Estimates from a network trained on simulations for possibly hypothetical materials (not simulated directly):

HfNbAg$_6$ (space group P4/mmm, #123) | ML-DFT-r2SCAN | bulk modulus B 121 GPa